# Properties predicted by machine learning for materials that may not exist (not simulated directly)

ML-DD-RSH-CAM run on NbLuO4 (space group I41/a, No. 88), substitutional tungsten on the niobium site (W_{Nb}) (remark: further charges may be stable) finished: (0/+) thermodynamic transition level above the valence band edge = 4.44 eV
ML-r2SCAN meta-GGA run on Mo3Pa2Y2La3Cl3O20 (space group P-1, No. 2) finished: ε∞ = 4.12